Machine-learning estimates, not calculations

[estimated r2SCAN+rVV10] orthorhombic TiGe₂ (111) on a TiSi₂ (010) (Fddd) substrate: interfacial work of separation = 2.76 J/m²
[estimated r2SCAN+rVV10] R-3m Sr2NI(0001) on P-3m1 La2O3(0001): interfacial work of separation = 0.25 J/m²
[estimated r2SCAN+rVV10] orthorhombic GdAlO₃ (110) on a rhombohedral InSe (0001) substrate: interfacial work of separation = 0.32 J/m²
[estimated r2SCAN+rVV10] Pa-3 PdAs2(100) on Fddd Sc2Te3(001) (remark: this method failed a lab check: work of separation): interfacial work of separation = 0.78 J/m²
[estimated r2SCAN+rVV10] GdFeO3-type SrRuO₃ (010) on a tetragonal Ta₂Ni (211) substrate: interfacial work of separation = 5.34 J/m²
[estimated r2SCAN+rVV10] Fm-3m Na2Te(111) on F-43m BN(111)B: interfacial work of separation = 1.29 J/m²
[estimated r2SCAN+rVV10] cubic SrPd₂ (110) on a cubic BaMoO₃ (110) substrate: interfacial work of separation = 1.6 J/m²
[estimated r2SCAN+rVV10] scheelite-type LiYF₄ (112) covered by Co (0001) (remark: this method failed a lab check: a work of adhesion's change between two substrates): interfacial work of separation = 0.57 J/m²
[estimated r2SCAN+rVV10] antifluorite Ir₂P (110) on a rhombohedral Bi₂Te₃ (0001) substrate (remark: this method failed a lab check: work of separation): interfacial work of separation = 1.21 J/m²
[estimated r2SCAN+rVV10] pyrite CuS₂ (110) on a tetragonal Ga₂AsP (001) [zincblende (100)] substrate (remark: this method failed a lab check: work of separation): interfacial work of separation = 0.98 J/m²
[estimated r2SCAN+rVV10] orthorhombic Ca₂Ge (100) on a chalcopyrite AgInTe₂ (001) substrate: interfacial work of separation = 1.78 J/m²
[estimated r2SCAN+rVV10] orthorhombic TiSi (110) on a cubic V₃Sn (100) substrate: interfacial work of separation = 4.04 J/m²